Calculated results with some random noise added

approximate HSE06 gives an extra F atom between lattice sites and substitutional La on the Hf site side by side in monoclinic HfO2 (remark: the host may rearrange around La_Hf–F_i(0); the host may rearrange around F_i(0); F_i can rearrange into a lower defect) a pair binding energy at total charge 0 of 1.93 eV. approximate HSE06 gives the nearest-neighbour configuration of N on the O sublattice and a single Al atom replacing La in hexagonal La2O3 a transition level above valence band (+2/-1) of 2.64 eV. approximate HSE06 gives boron substituting for silicon paired with carbon at a silicon site in 3C-SiC in F-43m a complex binding energy with E_F at mid-gap of 0.12 eV. approximate HSE06 gives S on N's site next to S on N's site in cubic BN a neutral binding energy of 0.79 eV. approximate r2SCAN predicts that Pd migration by the interstitial mechanism in Si3N4 in P63/m (β-phase, charge 0) has a migration barrier (along [0 0 1]) of 0.16 eV. approximate r2SCAN predicts that Au migration by the interstitial mechanism in HfSiO4 in I41/amd (zircon-type, charge +1) has a migration barrier (along [0 0 1]) of 0.11 eV. approximate HSE06 gives the Si-on-Ga substitution and the V_In defect on neighbouring sites in CuAu-I ordered InGaAs2 (an ordered alloy) (remark: Si_Ga–v_In(-2) can rearrange into a lower defect; Si_Ga–v_In can rearrange into a lower defect; v_In can rearrange into a lower defect) an energy lowering upon pairing, Si_Ga(+1) + v_In(-2) + e⁻ → Si_Ga–v_In(-2) of 0.6 eV. approximate HSE06 predicts that C on O's site next to a vacancy of O in α-quartz SiO2 (remark: C_O–v_O(+1) has rearranged away from the named sites) has a binding energy (positive if they attract) (C_O(+1) + v_O(0) → C_O–v_O(+1)) of 3.07 eV. approximate HSE06 gives the +3 state of interstitially diffusing In in Y3Al5O12 (garnet) a long-range migration barrier (in all three dimensions) of 1.06 eV. approximate HSE06 predicts that Li on the Zn sublattice immediately neighbouring an extra H atom between lattice sites in crystalline InGaZnO4, with Ga and Zn ordered in rows has a binding energy (positive if they attract) (between neutral defects) of 3.32 eV. approximate HSE06 gives Si at a site normally held by Ge next to the Ge monovacancy in germanium a thermodynamic charge transition level (0/-1) from the valence band of 0.43 eV. approximate HSE06 gives substitutional silver on the cadmium sublattice paired with substitutional gallium on the cadmium sublattice in zinc-blende CdTe in F-43m a binding energy evaluated at the conduction band's bottom of 0.38 eV.